# Output of a DFT surrogate for known or invented materials (not simulated directly)

* AlAsSe4 (No. 15): ML-HSE06, on the structure from r2SCAN+rVV10 HSE06 electronic dielectric constant 5.43
* YHfCo10 (No. 47): ML-DFT (r2SCAN) estimated band gap E_g 0.00 eV